Estimates, from a fitted model

For each compound: ML-estimated volume modulus [GPa]; ML-estimated energy of formation [eV per atom]; ML-estimated rigidity modulus [GPa]; ML-estimated thermal conductivity [W/(m K)]; ML-estimated Debye temperature [kelvins]
Zr0.1Nb0.9C0.964 (No. 225) | 286 -0.75 200 36.5 769
SiTi5B2 | 159 -0.72 120 21.1 653
Li5Mn3I9Cl2 | 19.9 -1.24 9 0.74 156
ScNi4In | 153 -0.42 62 16.9 355
La0.53Ca0.47MnO3 | 158 -2.79 80 9.6 509
Tm6Mg3CoS13 | 76 -2.00 31 2.03 295
ZnH6C6SN6 | 12.4 0.09 6.1 1.68 247
NaAg | 26.2 0.01 9 100 173